crystal & space group & case & method & remark & result \\
\hline
Fm-3m NaF(100) on P63/mmc YSF(0001) & - & - & ML-r2SCAN+rVV10 & this method failed a lab check & work of separation per unit area 0.5 J/m2 \\
Be2ZnHg3S6 & I-42d & neutral Hg vacancy, Hg-rich & ML-r2SCAN+rVV10 & - & formation enthalpy 2.4 eV \\